Estimated by a model fitted to DFT

| Crystal | Case | Functional | Binding energy (positive if they attract) (Fermi level at the conduction band's bottom) [eV] |
|---|---|---|---|
| polar orthorhombic HfO2 | W on Hf's site next to interstitial O | ML-HSE06 | -0.18 |